Approximate values from a learned model for possibly hypothetical materials (not first-principles results)

LaAl3Pd4Rh8 (Imm2) / ML-DFT-r2SCAN / plasma frequency ω_p: 3.10 eV
KPtAs(100) surface (P213) / ML-DFT-r2SCAN / DFT-r2SCAN adsorption energy of atomic hydrogen: -0.36 eV
TiIr3 on InAlAs2(001) / ML-DFT-r2SCAN / interfacial energy γ: 0.87 J/m²
tin deposited on AlGaN2(10-10) / ML-r²SCAN with HSE06 band edges (remark: this method failed a lab check) / Schottky barrier Φ_n: 1.76 eV
BaLa4(103) surface (I4/mmm) / ML-DFT-PBEsol / surface energy per unit area: 0.64 J/m²
P-3m1 Cs2PtC2(11-20) on I-43d Bi4Si3O12(110) / ML-r²SCAN+rVV10 with HSE06 band edges / ΔE_v (Cs2PtC2 relative to Bi4Si3O12): 2.95 eV
junction between BiGaO3 and SrHf0.25Ge0.75O3, pseudomorphic on AgSbO3(001) / an ML model of a dielectric-dependent hybrid + SOC (remark: this method failed a lab check) / ΔE_c (SrHf0.25Ge0.75O3 relative to BiGaO3): 0.41 eV
YReFe(001) surface (Imma) / ML-r²SCAN+rVV10 / surface energy per unit area: 2.19 J/m²
FeCo3Pd2 (Cmmm), neutral Fe vacancy, Fe-rich / ML-DFT-r2SCAN / E_form: 1.78 eV
ClN3 (R-3m) / ML-DFT-r2SCAN / bulk modulus: 8.5 GPa
a-ZrO2–Pt3Sb interface / ML-DFT-r2SCAN (remark: a learned potential made the glass) / work of separation with slabs frozen at the interface geometry: 0.61 J/m²
technetium(0001) (P63/mmc)/phosphorus(010) (Cmce) / ML-r²SCAN+rVV10 with HSE06 band edges (remark: this method failed a lab check) / Schottky barrier Φ_n: 0.25 eV
CuScO(AsO4) (Pnma) / ML-r²SCAN+U / effective mass of holes: 8.3 m_e
Si8H10Br2MgN4O2 (C2/c) / ML-r²SCAN+rVV10 and HSE06 / static dielectric constant ε_0: 4.52
InCl3 (C2/m) / ML-DFT-r2SCAN / G: 6.6 GPa
β-Au2Al / ML-DFT-r2SCAN / bulk modulus: 134 GPa
tantalum(100) (Im-3m)/barium hydride (001) (Pnma), fit 3 / ML-r²SCAN+rVV10 with HSE06 band edges (remark: this method failed a lab check) / Schottky barrier Φ_n: 0.56 eV
magnesium telluride (10-10) (P63mc)/gallium fluoride (01-12) (R-3c) interface / ML-r²SCAN+rVV10 with HSE06 band edges / ΔE_v (MgTe relative to GaF3): 5.62 eV
Ca2HfORh4 (P4/mmm) / ML-DFT-r2SCAN / heat of formation: -1.00 eV/atom
KTbSe2 (P21) / ML-r²SCAN and r²SCAN+rVV10 / static dielectric constant ε_0: 11.7
CsGaTi2O6 (Immm) / ML-r²SCAN+rVV10 / effective mass of holes: 3.9 m_e
Mg12Sc6In2BiSb11 (Pm) / ML-DFT-r2SCAN / estimated energy band gap: 0.00 eV
indium antimonide (110) (F-43m)/sodium telluride (110) (Fm-3m) interface / ML-r²SCAN+rVV10 with HSE06 band edges / ΔE_v (InSb relative to Na2Te): 1.59 eV
K9Np6Tl3Ge2S24 (P4/nmm) / ML-r²SCAN and r²SCAN+rVV10 / ε_∞: 5.70